crystal	symmetry	theory	result
Ti6CrCo	Amm2	ML-DFT-r2SCAN	D(E<sub>F</sub>) 0.92 per eV per atom
Au<sub>2</sub>Bi<sub>2</sub>Sc<sub>7</sub>La<sub>3</sub>Se<sub>6</sub>O<sub>15</sub>	P-1, no. 2	ML-DFT-r2SCAN	reflectivity below the band gap 0.214